Values estimated by a neural network for known or invented materials (not simulated directly).

Calculations on the Ba-Pd-Ru compound Ba₄PdRu in P2/m, monoclinic with ML-r²SCAN+rVV10 yield a magnetisation μ0M of 0.016 T.

With ML-r2SCAN meta-GGA, we obtain for Rh₁₅Pt₃Ir₁₄MnZr in P1, triclinic a magnetisation μ0M of 0.013 T.